Surrogate-model predictions for real and hypothetical materials.

Within ML-r2SCAN+rVV10, melt-quenched amorphous Si0.71Al0.23La0.06O0.59N0.85 (remark: a learned potential made the glass) is found to have an energy of formation from the elements of -1.90 eV/atom. amorphous Si55Al27La18 oxynitride with 39% N was studied in ML-r²SCAN (remark: a learned potential made the glass), where its form. energy equals -2.36 eV/atom. Cu2Zn4BaSiS8 in Ama2 was studied in ML-r2SCAN+rVV10, where its E_f equals -1.00 eV/atom. Al6ZnOs4Si in P2 was studied in ML-r2SCAN+rVV10, where its isotope-pure κ_ph at room temperature, averaged over directions (BTE, r2SCAN) equals 8.6 W m⁻¹ K⁻¹. A dilute Zn solute in Al in Im-3m was studied in ML-r²SCAN, where its E_sol relative to the pure solute element equals 0.22 eV. Within ML-r2SCAN+rVV10, a (001)-oriented surface of La2SiO5 in C2/c is found to have an ionization energy of 5.31 eV. Rb2K2GeCO6 in Cmc2_1 was studied in ML-HSE06+D3, where its estimated band gap equals 4.96 eV. Within ML-r2SCAN+rVV10, Sb(0001) on a Zr-terminated 211 MAX-type Zr2SnC(0001) substrate (remark: this method failed a lab check) is found to have a reversible work per unit area to separate the interface into two free surfaces of 2.11 J/m².